Machine-learning estimates, not calculations

Calculations on tetragonal FeNi(001) grown on cubic LaMg$_2$(100) with ML-predicted r2SCAN+rVV10 yield a work of separation (WoS) of 2.6 J/m2. Calculations on rhombohedral KErS$_2$(10-11) grown on cubic barium oxide (100) with ML-predicted r2SCAN+rVV10 yield a work of separation (WoS) of 0.4 J/m2. With ML-predicted r2SCAN+rVV10, we obtain for body-centered cubic tantalum(110) grown on tetragonal PZT 50/50 (100) [perovskite (110)] (remark: this method failed a lab check: work of separation) a work of separation (WoS) of 2.91 J/m2. Calculations on titanium disilicide (001) (Cmcm) grown on body-centered cubic sodium(100) with ML-predicted r2SCAN+rVV10 yield a work of separation (WoS) of 0.85 J/m2. Calculations on rhombohedral Pt$_2$Te$_3$(0001) grown on orthorhombic TaVO$_5$(010) with ML-predicted r2SCAN+rVV10 (remark: this method failed a lab check: work of separation) yield a work of separation (WoS) of 0.28 J/m2. With ML-predicted r2SCAN+rVV10, we obtain for cubic zinc selenide (110) grown on 1:2 ordered perovskite barium magnesium niobate (11-20) a work of separation (WoS) of 0.91 J/m2. With ML-predicted r2SCAN+rVV10, we obtain for P-3m1 Ag2BaS2(0001) on P4/nmm CaHBr(001) a work of separation (WoS) of 0.36 J/m2. With ML-predicted r2SCAN+rVV10, we obtain for hexagonal Zr$_5$Ge$_3$(0001) grown on trigonal SrZn$_2$As$_2$(0001) (remark: this method failed a lab check: work of separation) a work of separation (WoS) of 2.17 J/m2. With ML-predicted r2SCAN+rVV10, we obtain for CsCl-type HoMg(100) grown on FeB-type titanium monoboride (001) a work of separation (WoS) of 3.39 J/m2. Calculations on Fm-3m Al(110) on Pnnm Bi2O2S(021) with ML-predicted r2SCAN+rVV10 (remark: this method failed a lab check: work of separation) yield a work of separation (WoS) of 1.34 J/m2. With ML-predicted r2SCAN+rVV10, we obtain for B2 SmRh(111) grown on hexagonal Ti$_2$InN(0001) a work of separation (WoS) of 3.87 J/m2. With ML-predicted r2SCAN+rVV10, we obtain for orthorhombic tungsten diphosphide (021) grown on tetragonal germanium dioxide (110) (remark: this method failed a lab check: work of separation) a work of separation (WoS) of 0.74 J/m2. With ML-predicted r2SCAN+rVV10, we obtain for hexagonal ruthenium(0001) grown on orthorhombic potassium aurate (001) (remark: this method failed a lab check: work of separation) a work of separation (WoS) of 0.46 J/m2. With ML-predicted r2SCAN+rVV10, we obtain for hexagonal dysprosium(10-10) grown on face-centered cubic aluminum(110) a work of separation (WoS) of 2.48 J/m2. With ML-predicted r2SCAN+rVV10, we obtain for cubic scandium antimonide (100) grown on cubic TiW(100) [bcc (100)] a work of separation (WoS) of 2.13 J/m2. Calculations on hexagonal zinc sulfide (10-10) grown on stannite-type silver zinc tin sulfide (110) with ML-predicted r2SCAN+rVV10 yield a work of separation (WoS) of 0.54 J/m2.